"RhGaF7","ML-estimated formation enthalpy","-2.1 eV per atom"
We study Sr2CN2Cl, whose ML-estimated energy of formation is -1.40 eV/at..
In the case of RhOs2CdF12, the room-temperature ML-estimated heat of formation is -1.80 eV/atom.
The room-temperature ML-estimated formation enthalpy for tellurium dichloride (Pnma) is approximately -0.48 eV/atom.